Predictions of a model fitted to DFT (not calculations)

ZrTiInN [P-3m1]
functional: ML-DFT (r2SCAN)
shear modulus: 94 GPa

Y2InCsN2 [C2]
functional: ML-r2SCAN+rVV10
estimated band gap: 0.00 eV

Mg3Te2Se [Cc], substitutional fluorine impurity at the tellurium site, defect formation energy minimized over growth conditions
functional: ML-r2SCAN+rVV10 with HSE06 band edges
remark: further charges may be stable
formation energy with the Fermi level at midgap: 1.38 eV

Al2Ca2SrN4 [P4/m]
functional: ML-DFT (r2SCAN)
high-frequency dielectric constant ε_∞ (r2SCAN): 5.08

BeMgSi2P4 [I-4]
functional: ML-DFT (r2SCAN)
κ_L (avg., isotopically pure, 300 K, r2SCAN-BTE): 38 W/mK

Ni(NO3)2 [P3221]
functional: ML-r2SCAN+U
formation energy from the elements: -0.52 eV atom⁻¹

Ca(111) bonded to MoC(10−10)
functional: ML-r2SCAN+rVV10
remark: this method failed a lab check
reversible work per unit area to separate the interface into two free surfaces: 2.81 J m⁻²

amorphous Sc0.9Sn0.1O1.55 on GaAs
functional: ML-r2SCAN with hybrid band edges, after melting in r2SCAN
remark: this method failed a lab check
electron injection barrier: 1.68 eV